Surrogate-model predictions

Formula & Space group & System & Functional & Remark & Result \\
\hline
alpha-aluminium oxide & R-3c & Si–Fe complex (Si_Al–Fe_Al) & estimated HSE06 & shallow levels aren't counted & E(0/-) - E_VBM 6.98 eV \\
beta-Si3N4 & P63/m & vacancy of N next to interstitial Be & surrogate HSE06 & shallow levels aren't counted & E(2-/3-) - E_VBM 5.43 eV \\